AlAs0.4375Sb0.5625/Si0.78125Ge0.21875 on GaAs(110)
functional: ML-HSE06 + SOC
remark: this method failed a lab check
ΔEv (AlAs0.4375Sb0.5625 relative to Si0.78125Ge0.21875): 0.25 eV

Bi3(TeO6)(BO3) (P6_3), point defect Pb_Bi
functional: ML-r²SCAN with HSE06 band edges
remark: further charges may be stable
(−/0) acceptor level above the valence band: 1.05 eV